- Ti2PtCuGa2 [P-6m2]: ML-DFT-r2SCAN reflectance (633 nm) 54.0 %
- orthorhombic La2CoPtZn4 intermetallic [Amm2]: ML-DFT-r2SCAN reflectance (633 nm) 55.0 %
- monoclinic Rh4Si3As [Pm]: ML-DFT-r2SCAN reflectance (633 nm) 46.1 %
- orthorhombic NiGe4 (nickel germanide) [Ccce]: ML-DFT-r2SCAN reflectance (633 nm) 66.6 %
- MgMnPt6 [P4/mmm]: ML-DFT-r2SCAN reflectance (633 nm) 61.8 %
- hexagonal Sc3RhCo3Sn2 intermetallic [P-62m]: ML-DFT-r2SCAN reflectance (633 nm) 51.3 %
- rhombohedral V3FeIr4 intermetallic [R-3m]: ML-DFT-r2SCAN reflectance (633 nm) 61.7 %
- orthorhombic Ga4AlSc15Ge12Sb [Pmc21]: ML-DFT-r2SCAN reflectance (633 nm) 50.4 %
- orthorhombic InAl2Ir2NiZr3 [Amm2]: ML-DFT-r2SCAN reflectance (633 nm) 55.1 %
- monoclinic Ir2AgSi (iridium silver silicide) [C2/m]: ML-DFT-r2SCAN reflectance (633 nm) 55.3 %
- BaPt4Zn2Au [R-3m]: ML-DFT-r2SCAN reflectance (633 nm) 60.0 %
- ScGa16Co5Sn3 [Fmm2]: ML-DFT-r2SCAN reflectance (633 nm) 59.8 %
- cubic AgAuGeAl [F-43m]: ML-DFT-r2SCAN reflectance (633 nm) 70.1 %
- TiAu2Zn2 [Cmcm]: ML-DFT-r2SCAN reflectance (633 nm) 51.8 %
- monoclinic NiSnAs (nickel tin arsenide) [C2/m]: ML-DFT-r2SCAN reflectance (633 nm) 58.2 %
- hexagonal YPtPd intermetallic [P-6m2]: ML-DFT-r2SCAN reflectance (633 nm) 49.5 %
- tetragonal YScGa intermetallic [P4/nmm]: ML-DFT-r2SCAN reflectance (633 nm) 52.8 %
- orthorhombic YCo5Ga2 intermetallic [Amm2]: ML-DFT-r2SCAN reflectance (633 nm) 61.3 %
- tetragonal SrAu2Al2 intermetallic [P4/nmm]: ML-DFT-r2SCAN reflectance (633 nm) 68.6 %
- tetragonal SnGeMn [I4mm]: ML-DFT-r2SCAN reflectance (633 nm) 64.3 %
- Sc3AuC [I4/mcm]: ML-DFT-r2SCAN reflectance (633 nm) 41.5 %
- monoclinic Pt2Ag6Au intermetallic [C2/m]: ML-DFT-r2SCAN reflectance (633 nm) 63.3 %
- monoclinic Sc3In2Zn4 intermetallic [C2/m]: ML-DFT-r2SCAN reflectance (633 nm) 51.7 %
- orthorhombic TbPt4Sn intermetallic [Cmmm]: ML-DFT-r2SCAN reflectance (633 nm) 58.5 %